Approximate values: calculated results with some random noise added.

Method: approximate DFT (r2SCAN); property: segregation energy (from the interior of Si0.25Ge0.75); structure: C_Ge or C_Si at the Ge/Si0.25Ge0.75(001) heterointerface (areal density 0.79 × 10¹⁴ cm⁻²) (remark: the alloy is an ordered stand-in); value: about 0.04 eV.
Approximate DFT (r2SCAN) segregation energy (from the interior of Si) for lead substituted for germanium or silicon at the interface of Si0.5Ge0.5 grown on Si(110) (areal density 0.6 × 10¹⁴ cm⁻²) (remark: the alloy is an ordered stand-in): 0.03 eV.
Approximate hybrid DFT (HSE06) puts the segregation energy (from the interior of Si) for magnesium substituted for germanium or silicon at the interface of Si0.75Ge0.25 grown on Si(001) (areal density 1.69 × 10¹⁴ cm⁻²) (remark: the alloy is an ordered stand-in) at about -0.31 eV.
For the segregation energy (from the interior of In0.5Al0.5P) of an interfacial Mg impurity occupying the Al, Ga or In site in the In0.5Al0.5P-on-In0.5Ga0.5P(001) heterostructure (areal density 0.78 × 10¹⁴ cm⁻²), approximate DFT (r2SCAN) yields -0.15 eV.
Here the segregation energy (from the interior of GaAs) for Ge incorporated on Ga or In sites at the In0.25Ga0.75As/GaAs(001) heterojunction interface (areal density 1.56 × 10¹⁴ cm⁻²) is given by approximate DFT (r2SCAN) as 0.0 eV.
In approximate hybrid DFT (HSE06), the segregation energy (from the interior of In0.5Al0.5P) associated with As in place of P at the interface of In0.5Al0.5P on In0.5Ga0.5P(001) (1.55×10¹⁴ per cm²) is about -0.05 eV.
Approximate DFT (r2SCAN) segregation energy (from the interior of GaP) for an interstitial copper impurity at the film-substrate interface of GaP on Si(001) (areal density 1.69 × 10¹⁴ cm⁻²): about -0.74 eV.
Entry for Cd incorporated on Al or Ga sites at the AlN/GaN(0001) heterojunction interface (areal density 2.85 × 10¹⁴ cm⁻²): approximate hybrid DFT (HSE06) segregation energy (from the interior of GaN) = 0.0 eV.
The value we adopt for the approximate DFT (r2SCAN) segregation energy (from the interior of Si0.5Ge0.5) of antimony substituted for germanium or silicon at the interface of Si0.5Ge0.5 grown on Si(001) (areal density 1.69 × 10¹⁴ cm⁻²) (remark: the alloy is an ordered stand-in) is about -0.1 eV.
